These calculated values have been blurred a little, so none is exact.

The approximate r2SCAN meta-GGA data give the average segregation energy per defect for a Σ3(112) grain boundary in Mo with S in hole 2 and S for its roomy atom, in a 3-fold cell as about -0.9 eV.
Turning to interstitial lithium at the interface of germanium grown on (110)-oriented silicon (incorporated dose: 1.59x10^14 at/cm2), the approximate r2SCAN meta-GGA segregation energy relative to bulk germanium amounts to 0.00 eV.
If approximate HSE06 hybrid DFT is used for the S–W complex (S_O–W_Hf) in monoclinic hafnium dioxide (P21/c) (remark: some electrons of S_O–W_Hf(-4) may be the host's own; some electrons of W_Hf(-3) may be the host's own; a level of S_O–W_Hf may be missing), the resulting binding energy E_b ((S_O-W_Hf)^{4-} formed from S_O^{1-} + W_Hf^{3-}, positive means attraction) is about 1.37 eV.
If you need the metastable (1-/2-) level relative to the valence band maximum for interstitial O (O_i) in β-trisilicon tetranitride (remark: the host may rearrange around O_i(-2)), approximate HSE06 hybrid DFT gives about 2.2 eV.
The approximate r2SCAN meta-GGA prediction for the energy change on moving the impurity from the main interface site to the N site in the second atomic layer of GaN of Te substituting for N at the Al0.25Ga0.75N/GaN(0001) heterointerface (incorporated dose: 2.85x10^14 at/cm2) is about 0.07 eV.
The value we adopt for the approximate r2SCAN+rVV10 with HSE06 band edges n-type Schottky barrier height of P6222 NbGe2(10-10) on I-42d ZnCN2(110) (remark: this method failed a lab check: a barrier's change between two metals on one substrate) is 2.46 eV.
At the approximate HSE06 hybrid DFT level, the site-energy difference ΔE (In0.25Ga0.75As interior − GaAs interior) for interfacial Sc occupying Ga or In lattice sites in the In0.25Ga0.75As/GaAs(001) heterostructure (incorporated dose: 1.56x10^14 at/cm2) is about -0.43 eV.
Evaluating the site-energy difference ΔE (In0.5Al0.5As interior − InP interior) for interfacial N occupying As or P lattice sites in the In0.5Al0.5As/InP(001) heterostructure (incorporated dose: 1.43x10^14 at/cm2) with approximate r2SCAN meta-GGA gives about -0.6 eV.
The approximate r2SCAN+rVV10 with HSE06 band edges valence band discontinuity ΔE_v (positive if higher in Ca3WO6) for a double perovskite Ca3WO6 (001)/hexagonal CuAlO2 (10-10) stack is about -1.86 eV.
Turning to a bilayer with MoxW1−xTe2 (x = 0.5) on top of MoTe2 (remark: this method failed a lab check: barrier for holes), the approximate r2SCAN+rVV10 with HSE06 band edges valence band discontinuity ΔE_v (positive if higher in MoTe2) amounts to about 0.1 eV.
Note that the approximate r2SCAN+rVV10 with HSE06 band edges conduction band discontinuity ΔE_c (positive if higher in AgAlO2) for a 2H delafossite AgAlO2 (10-10)/orthorhombic BaMgF4 (010) stack is about -2.14 eV.
Within the approximate r2SCAN (VASP, relaxed) approximation, the electron SBH shift for Sn for Si in plane 1 (site 2, with 3 Ti and 3 Si as neighbours) at a contact of amorphous Ti0.50Si0.50 on Si, sample 23 takes the value about 0.11 eV.
